Machine-learning estimates, not calculations

TiC, P on the C site paired with a C vacancy, rock-salt; surrogate r2SCAN; migration barrier: 4.38 eV